Neural-network predictions for materials that may not exist (not calculations)

intermetallic Mg₃Ag₇Hg₂ (C2/m, #12)
functional: ML-r²SCAN+rVV10
estimated bandgap: 0.00 eV

radium strontium titanium oxide (RaSrTi₂O₆) (I4mm, #107)
functional: ML-r²SCAN+rVV10
effective mass of electrons: 0.76 m_0

CuSCN (P63mc), Cl on S's site
functional: an ML model of the study of a defect (r²SCAN, against HSE06's band edges)
remark: further charges may be stable
defect formation energy for a midgap Fermi level, minimized over the allowed atomic chemical potentials: 0.86 eV

film of tetragonal ZrO₂(101) on tetragonal Li₂CN₂(101)
functional: ML-r²SCAN+rVV10 with HSE06 band edges
valence band offset ΔEv (positive if lower in Li₂CN₂): -1.80 eV

W (Pm-3n), dilute Bi solute
functional: ML-r²SCAN
heat of solution with respect to the pure elemental solute: 3.85 eV

intermetallic Cu₅Zn₇(001) (C2/m, #12)
functional: ML-r²SCAN
surface formation energy: 1.18 J/m^2

Hf(0001)/Al-terminated LiAlO₂(101) interface
functional: ML-r²SCAN+rVV10 with HSE06 band edges
n-type barrier height: 2.36 eV

trigonal PtS₂(0001)/cubic ScPtSb(100) junction
functional: ML-r²SCAN+rVV10
remark: this method failed a lab check
work of separation W_sep: 0.90 J/m^2

CaGd₈Sn₃Pd₄O₂₀ (P4/mbm, #127)
functional: ML-r²SCAN
remark: without LO-TO splitting
top zone-centre optical mode: 716 cm⁻¹

magnesium palladium nitride (Mg₃PdN) (Pm3̄m, #221)
functional: ML-r²SCAN
orientation-averaged linear expansion coefficient α(300 K): 12.9 ppm/K

Ti₂Re₂H₂W₄C₃ (P3̄m1, #164)
functional: ML-r²SCAN
bulk modulus: 311 GPa

Al₀.₈₁₂₅In₀.₁₈₇₅Sb/In₀.₅Ga₀.₅As₀.₅Sb₀.₅, coherently strained to (001)-oriented InAs
functional: ML-HSE06 + SOC
remark: this method failed a lab check
valence band offset ΔEv (positive if lower in In₀.₅Ga₀.₅As₀.₅Sb₀.₅): 0.00 eV